Surrogate-model predictions

| Formula | Theory | Remark | Ideal work of separation [J/m^2] |
|---|---|---|---|
| P-6m2 ZrTe(11-20) on Pm-3m TmIn3(111) | ML-r2SCAN+rVV10 | - | 1.48 |
| P63/mmc La(0001) on Pm-3m YbPd(110) | ML-r2SCAN+rVV10 | - | 1.99 |
| orthorhombic PdGe(011)/rhombohedral LiPb(10-11) interface | ML-r2SCAN+rVV10 | - | 1.63 |
| monoclinic Ir4Si5(10-1)/C15 NdMg2(111) interface | ML-r2SCAN+rVV10 | - | 3.05 |
| TiSi2(010) (Cmcm)/monoclinic Ta6S(100) interface | ML-r2SCAN+rVV10 | - | 3.94 |
| Ti-terminated Ti5Si3(0001)/Ti(0001) interface | ML-r2SCAN+rVV10 | this method has passed no lab check, and failed one on pairs that react | 3.98 |
| bcc Ta(100)/cubic AuZn(110) interface | ML-r2SCAN+rVV10 | - | 3.54 |
| NaTl-type LiGa(111)/hexagonal MoC(11-20) interface | ML-r2SCAN+rVV10 | - | 2.33 |